CuZnGa2Si3BN8 [Pc, No. 7], Mg_Ga defect by an ML model of the study of a defect (r²SCAN, against HSE06's band edges) (remark: further charges may be stable) → mid-gap defect formation energy in the most favourable chemical-potential limit -0.30 eV